Neural-network predictions for real and hypothetical materials:

compound & symmetry & system & functional & remark & result \\
\hline
MnC2S4 & P21/c & (100) surface, from the bulk band edges & ML-HSE06 hybrid DFT & - & E$_{vac}$ − E$_{VBM}$ 6.20 eV \\
AgNbO$_3$/LaAlO$_3$ interface on LSAT(001) & - & - & an ML model of a dielectric-dependent hybrid with spin–orbit coupling & this method failed a lab check & conduction-band edge of LaAlO$_3$ above that of AgNbO$_3$ 2.47 eV \\
Rb$_3$Br$_2$Cl & P4/mmm & - & ML-r2SCAN+rVV10 & - & predicted band gap 4.96 eV \\
AcSI & R-3m & N at the S position & ML-r2SCAN+rVV10 with HSE06 band edges & further charges may be stable & acceptor ionization energy (0/-) 1.10 eV \\